Surrogate-model predictions

| formula | functional | remark | work of separation [J/m²] |
|---|---|---|---|
| Immm Nb3B4(001) on Fm-3m SrSe(100) | estimated r²SCAN+rVV10 | this method failed a lab check: work of separation | 1.12 |
| Fm-3m NdSe(100) on R-3m Ti5Al2C3(0001) | estimated r²SCAN+rVV10 | - | 2.05 |
| cubic TiN(100) deposited on B2 VTc(100) | estimated r²SCAN+rVV10 | - | 5.38 |
| P-3m1 Sb2Te(0001) on Fm-3m LaMg3(100) | estimated r²SCAN+rVV10 | - | 1.9 |